Surrogate-model predictions

## Al2O3 (space group R-3c), Ag_Al–V_Al complex, q = -5, corundum
ML-estimated HSE06 results
diffusion barrier: 2.33 eV

## InGaZnO4 (space group P2/m), Ga vacancy next to an extra, interstitial K atom, an ordered alloy
ML-predicted HSE06 results
binding energy (positive if they attract) (v_Ga(0) + K_i(+1) → v_Ga–K_i(+1)): 1 eV

## ZB GaAs, Se on As's site next to interstitial C
ML-estimated HSE06 results
binding energy with pair and constituents neutral: 0.95 eV

## wurtzite GaN (space group P63mc), chlorine atom at an interstitial site beside beryllium in place of one gallium atom
ML-HSE06 results
binding energy (positive if they attract) (Fermi level at the conduction band's bottom): 0.48 eV

## o-HfO2 (space group Pca21), Lu_Hf substitutional defect and Li on the Hf sublattice on neighbouring sites
ML-estimated HSE06 results
binding energy (positive if they attract) (Li_Hf(0) + Lu_Hf(-1) → Li_Hf–Lu_Hf(-1)): 0.55 eV

## monoclinic ZrO2 (space group P21/c), 1NN complex of a single Be atom replacing Zr with an interstitial F atom
ML-HSE06 results
neutral-state association energy: 0.71 eV

## B1 MgO, scandium replacing a magnesium atom paired with zirconium replacing a magnesium atom
ML-predicted HSE06 results
remark: shallow levels aren't counted
ε(0/-1) referenced to the valence band edge: 6.41 eV

## 4H-SiC, substitutional Au on the Si sublattice beside As in place of one Si atom
surrogate HSE06 results
binding energy at E_F = the valence band's top: -0.01 eV

## beta-Ga2O3, In_Ga-Zn_Ga complex
ML-estimated HSE06 results
pair binding energy (In_Ga(0) + Zn_Ga(-1) → In_Ga–Zn_Ga(-1)): 0.02 eV

## wurtzite AlN (space group P63mc), substitutional In on the Al site with the Sn-on-Al substitution as its nearest neighbour
ML-estimated HSE06 results
remark: shallow levels aren't counted
thermodynamic charge transition level (+1/-1) from the valence band: 4.44 eV

## diamond-cubic Ge (space group Fd-3m), Ni interstitial with a vacancy left by a missing Ge atom as its nearest neighbour
surrogate HSE06 results
binding energy evaluated at the conduction band's bottom: 1.1 eV

## β-Si3N4, Lu on Si's site next to interstitial Cr
ML-HSE06 results
binding energy at E_F = mid-gap: 1.08 eV

## hexagonal La2O3 (space group P-3m1), single O vacancy next to the Mn interstitial
estimated HSE06 results
fixed-charge binding energy (q = +5): -0.36 eV

## diamond cubic Si, nearest-neighbour pair of Au at a site normally held by Si and an interstitial K atom
ML-HSE06 results
binding energy (positive if they attract) (Au_Si(-1) + K_i(+1) → Au_Si–K_i(0)): 0.71 eV

## orthorhombic Si2N2O, complex of substitutional La on the Si sublattice and a N vacancy
ML-predicted HSE06 results
binding energy in the neutral charge state: 4.8 eV

## Hf0.5Zr0.5O2 in hafnia's polar orthorhombic form, with Hf and Zr in alternate (001) planes, nearest-neighbour configuration of Se substituting for O and the As-on-Zr substitution
ML-HSE06 results
remark: shallow levels aren't counted
ε(+7/+5) − E_V: 0.49 eV

## BN, Cr interstitial in the +1 charge state, hexagonal
estimated HSE06 results
hopping barrier for long-range diffusion: 0.24 eV